formula  symmetry  functional  result
Mg-Sr compound Mg<sub>4</sub>Sr<sub>5</sub>  I4/mmm  ML-DFT-r2SCAN  formation energy 0.0 eV/atom
Hf-Zr-Ti compound HfZr<sub>6</sub>Ti  Amm2  ML-DFT-r2SCAN  shear modulus 44 GPa